Within ML-DFT (r2SCAN), Zr4RhSnC2 (P-6m2) is found to have an average imaginary part of the interband relative permittivity (800–2500 nm) of 34.7.

Within ML-DFT (r2SCAN), Mg3Al8In4Pt2Au (Cmcm) is found to have an average imaginary part of the interband relative permittivity (800–2500 nm) of 57.7.

Within ML-DFT (r2SCAN), ScPtV5 (P4mm) is found to have an average imaginary part of the interband relative permittivity (800–2500 nm) of 48.3.

Within ML-DFT (r2SCAN), La2AuIn7 (P4mm) is found to have an average imaginary part of the interband relative permittivity (800–2500 nm) of 50.6.